ML estimates for real and hypothetical materials (not first-principles results).

formula  space group  system  method  frequency at which the normalised accumulated lattice thermal conductivity reaches 50% [cm⁻¹]
ordered Ba0.5Sr0.5BOF3  P21/c  at 300 K  ML-r²SCAN  45.8